{"formula": "Mn4NbZr", "sg": "F-43m, no. 216", "xc": "ML-DFT-PBEsol", "elastic shear modulus [GPa]": 65}